Machine-learning estimates for real and hypothetical materials (not simulated directly)

Ta5SnB2 (I4/mcm), (001)-oriented surface
functional: ML-r2SCAN
work function: 4.4 eV